Neural-network predictions for possibly hypothetical materials

* monolayer SnS2 on Au(110): ML-r2SCAN+rVV10 with HSE06 band edges (remark: this method failed a lab check) n-type barrier height 0.2 eV
* monolayer MoS2 on TaS2: ML-r2SCAN+rVV10 with HSE06 band edges (remark: this method failed a lab check) n-type barrier height 1.7 eV
* monolayer InSe on Pt3Sn(111): ML-r2SCAN+rVV10 with HSE06 band edges (remark: this method failed a lab check) n-type barrier height 0.6 eV
* VN (100) contact to ML MoTe<sub>2</sub>: ML-r2SCAN+rVV10 with HSE06 band edges (remark: this method failed a lab check) n-type barrier height 0.3 eV
* monolayer Bi2Se3 on Ag(110): ML-r2SCAN+rVV10 with HSE06 band edges (remark: this method failed a lab check) n-type barrier height -0.9 eV
* PdTe<sub>2</sub> contact to ML MoTe<sub>2</sub>: ML-r2SCAN+rVV10 with HSE06 band edges (remark: this method failed a lab check) n-type barrier height 0.8 eV
* Tl (10-10) contact to ML BiOCl: ML-r2SCAN+rVV10 with HSE06 band edges (remark: this method failed a lab check) n-type barrier height -0.4 eV
* monolayer BiOCl on NbS2: ML-r2SCAN+rVV10 with HSE06 band edges (remark: this method failed a lab check) n-type barrier height 1.6 eV
* Ag (111) contact to ML MoSe<sub>2</sub>: ML-r2SCAN+rVV10 with HSE06 band edges (remark: this method failed a lab check) n-type barrier height 0.5 eV
* monolayer HfSe2 on RuO2(110): ML-r2SCAN+rVV10 with HSE06 band edges (remark: this method failed a lab check) n-type barrier height 0.7 eV
* monolayer α-In2Se3 (octahedral In down) on In(101): ML-r2SCAN+rVV10 with HSE06 band edges (remark: this method failed a lab check) n-type barrier height -0.6 eV
* NbS<sub>2</sub> contact to ML MoSSe (S side down): ML-r2SCAN+rVV10 with HSE06 band edges (remark: this method failed a lab check) n-type barrier height 1.5 eV
* TaSe<sub>2</sub> contact to ML GaTe: ML-r2SCAN+rVV10 with HSE06 band edges (remark: this method failed a lab check) n-type barrier height 1.7 eV
* monolayer TiS3 on Ta2Se: ML-r2SCAN+rVV10 with HSE06 band edges (remark: this method failed a lab check) n-type barrier height 0.2 eV
* PdBi<sub>2</sub> contact to ML Bi<sub>2</sub>Se<sub>3</sub>: ML-r2SCAN+rVV10 with HSE06 band edges (remark: this method failed a lab check) n-type barrier height -0.8 eV
* RuO<sub>2</sub> (110) contact to ML Bi<sub>2</sub>Se<sub>3</sub>: ML-r2SCAN+rVV10 with HSE06 band edges (remark: this method failed a lab check) n-type barrier height -0.1 eV
* Ir (111) contact to ML GaTe: ML-r2SCAN+rVV10 with HSE06 band edges (remark: this method failed a lab check) n-type barrier height 0.8 eV
* ZrN (100) contact to ML Bi<sub>2</sub>Se<sub>3</sub>: ML-r2SCAN+rVV10 with HSE06 band edges (remark: this method failed a lab check) n-type barrier height -0.9 eV
* Cd (0001) contact to ML ZrSe<sub>2</sub>: ML-r2SCAN+rVV10 with HSE06 band edges (remark: this method failed a lab check) n-type barrier height 0.2 eV
* Sb (01-12) contact to ML SnSe: ML-r2SCAN+rVV10 with HSE06 band edges (remark: this method failed a lab check) n-type barrier height 0.9 eV
* Rh (100) contact to ML HfS<sub>2</sub>: ML-r2SCAN+rVV10 with HSE06 band edges (remark: this method failed a lab check) n-type barrier height 0.6 eV
* Cr (110) contact to ML InSe: ML-r2SCAN+rVV10 with HSE06 band edges (remark: this method failed a lab check) n-type barrier height 0.9 eV
* VN (100) contact to ML α-In<sub>2</sub>Se<sub>3</sub> (octahedral In down): ML-r2SCAN+rVV10 with HSE06 band edges (remark: this method failed a lab check) n-type barrier height -0.5 eV
* monolayer GeSe on graphite: ML-r2SCAN+rVV10 with HSE06 band edges (remark: this method failed a lab check) n-type barrier height 1.4 eV